Q: What does ML-r2SCAN+U give for CaFeV(As2O7)2 in P-1?
A: The electron density of states mass is 13.1 m_e.

Task: estimate the ML-r2SCAN+rVV10 result for CsVF<sub>6</sub> (cesium hexafluorovanadate(V)) in C2/m, monoclinic.
Answer: electron density of states mass 23.4 m_e

Task: estimate the ML-r²SCAN result for CaMg<sub>2</sub>N<sub>2</sub> (calcium magnesium nitride) in P-3m1, trigonal.
Answer: electron density of states mass 0.29 m_e

Q: What does ML-r2SCAN+U give for ScWO<sub>4</sub> in C2, monoclinic?
A: The electron density of states mass is 3.9 m_e.

Q: What does ML-r2SCAN+rVV10 give for Si<sub>28</sub>H<sub>32</sub>ClCuN<sub>8</sub>S<sub>4</sub> in I-4, tetragonal?
A: The electron density of states mass is 2.7 m_e.

Task: estimate the ML-r2SCAN+rVV10 result for LaNdSnO<sub>4</sub> in P2<sub>1</sub>/m, monoclinic.
Answer: electron density of states mass 1.35 m_e

Task: estimate the ML-r²SCAN result for MgSiTeO<sub>6</sub> in P-31c, trigonal.
Answer: electron density of states mass 0.51 m_e

Q: What does ML-r2SCAN+rVV10 give for CaGa<sub>2</sub>Po<sub>4</sub> in P1, triclinic?
A: The electron density of states mass is 0.37 m_e.